Estimates, from a fitted model

Columns: ML-estimated shear modulus [GPa]; ML-estimated average volume per atom [Å³]
Eu2S3, 33.7, 22.3
Ti0.8Sc0.2C, 169, 10.89
cesium rubidium chloride (Cs$_{0.02}$Rb$_{0.98}$Cl), 7.5, 36.0
Fe2.925Ca0.081Mg0.069Al1.87Ga0.03Si3O12, 94, 9.58
nickel zinc oxide (Ni$_{0.71}$Zn$_{0.29}$O), 79, 9.42
Sn$_{2.43}$Fe$_{0.47}$Ca$_{0.12}$B$_{1.98}$Ge$_{0.15}$Si$_{2.85}$O$_{12}$, 41.9, 12.58
titanium molybdenum boride (Ti$_{0.97}$Mo$_{0.03}$B$_{1.97}$), 261, 8.58
samarium osmium oxide (Sm$_3$OsO$_8$), 63, 13.07
bismuth strontium aluminum oxide (Bi$_2$SrAl$_2$O$_7$), 32.3, 15.64
Li$_3$Sn intermetallic, 21.2, 18.02
CrWN, 153, 10.81
scandium(III) bromide (ScBr$_3$) (Pm$\bar{3}$m), 11.1, 31.0
TlRu, 51, 18.53
La$_2$AlPd$_9$ intermetallic, 53, 17.37
BaNb2Bi2O9, 57, 13.96
Er$_2$MnBe$_{26}$Pt$_7$ intermetallic, 86, 10.68